Estimated by a model fitted to DFT

monoclinic HfO2 (space group P21/c), Li-on-Hf substitution next to a single Br atom replacing O / estimated HSE06 / binding energy (positive if they attract) (Fermi level at mid-gap) 2.27 eV